This document contains no calculations or measurements, only machine-learned estimates of what each named method would give. Some random noise has been added.

The ML-predicted HSE06 association energy (neutral pair from neutral constituents, positive if bound) for Nb on Si's site next to interstitial Li in diamond cubic Si (Fd-3m) is 1.0 eV.
Within the ML-predicted r2SCAN approximation, the energy of segregation (dopant at the optimal interface site minus dopant in the semiconductor) for an extra oxygen atom between lattice sites at an interface site in the tantalum digermanide (CrSi2 type)/silicon(100) stack (remark: an idealized interface) takes the value about -0.52 eV.
We consider boron on the Si sublattice at the boundary between SiGe(100) and a film of rhodium (fcc) (remark: an idealized interface), for which the ML-predicted r2SCAN segregation energy per dopant atom is -0.4 eV.
In the case of a vacancy–Na defect pair (V(Ge)–Na(Ge)) in rutile germania, the complex binding energy for neutral defects (energy released on pairing) from ML-predicted HSE06 is about -0.42 eV.
If ML-predicted r2SCAN is used for the tin-on-Ge substitution at the plane of contact between pentaniobium trisilicide and germanium(111) (remark: an idealized interface), the resulting interface segregation energy (referenced to the dopant inside the semiconductor, negative if the best interface site attracts it) is 0.2 eV.
The ML-predicted HSE06 functional places the trapping energy (energy released when the neutral cluster binds one more neutral interstitial) for the defect in elemental silicon made by adding an interstitial chromium atom to a dopant-vacancy complex of composition B3V at about 3.2 eV.
For the dopant segregation energy (positive if the dopant prefers the semiconductor interior to every interface site) of a single sulfur interstitial in the interfacial region of Yb$_{3}$Si$_{5}$ (AlB2 type with ordered vacancies)/germanium(100) (remark: an idealized interface), ML-predicted r2SCAN yields about -1.9 eV.
Within the ML-predicted HSE06 approximation, the binding energy Eb (neutral defects, isolated defects minus complex) for the Al–As complex (Al_{Zn}–As_{Se}) in cubic zinc selenide takes the value about 3.1 eV.
Estimated relaxed work of separation (cost per unit area of detaching the film, with the impurity on the more favourable face) for the aluminum(111)/B-terminated aluminium diboride-type tantalum diboride (0001) interface after the addition of an amount of fluorine equivalent to 0.11 ML (remark: this method has passed no lab check, and failed one on pairs that react) (ML-predicted r2SCAN+rVV10): 1.9 J/m².
If ML-predicted r2SCAN is used for a single vanadium interstitial at the SiGe(100) face beneath a layer of pentatitanium trisilicide (Mn5Si3 type) (remark: an idealized interface), the resulting segregation energy (energy change on moving the dopant from inside the semiconductor to its most stable interface site) is -3.4 eV.
For an overlayer of silver(111) on delafossite-type PtCoO$_{2}$(01-12) with fluorine at 5.8 atoms per nm² at the buried interface (remark: this method has passed no lab check, and failed one on pairs that react), ML-predicted r2SCAN+rVV10 gives the relaxed work of separation (impurity left on the energetically preferred surface) as 1.5 J/m².
Within the ML-predicted HSE06 approximation, the E$_b$ (neutral pair from neutral constituents, isolated defects minus complex) for a pair made of sodium at an interstitial site and a silicon vacancy (Na$_{\mathrm{i}}$–V$_{\mathrm{Si}}$) in quartz (silicon dioxide) (#154) takes the value 5.4 eV.
Based on ML-predicted r2SCAN, the interface segregation energy for one cobalt atom in an interstitial position at the interface between copper diselenide and silicon(100) (remark: an idealized interface) is estimated at -1.4 eV.
ML-predicted r2SCAN+rVV10 work of separation (relaxed separated slabs minus the joined interface, per unit area, with the impurity on its preferred side) for an overlayer of nickel(001) on gallium oxide (010) (β-gallia type) with 6.5 atoms of nitrogen per square nanometre at the buried interface (remark: this method failed a lab check: a work of adhesion's change between two substrates): 1.31 J/m².
With exchange and correlation described by ML-predicted HSE06, the pair binding energy (neutral charge states, negative if unbound) for one chromium atom adsorbed on the sheet and an extra sulfur atom on the monolayer side by side in single-layer molybdenum ditelluride is 0.81 eV.
